formula & symmetry & case & method & result \\
\hline
Ni$_4$PdCu & C2/m & - & ML-r2SCAN meta-GGA & magnon bandwidth 536 meV \\
Lu$_2$AlGaO$_6$ & P$\bar{4}$3m & temp. 300 K & ML-r2SCAN meta-GGA & median lifetime (heat carriers) 18.9 ps \\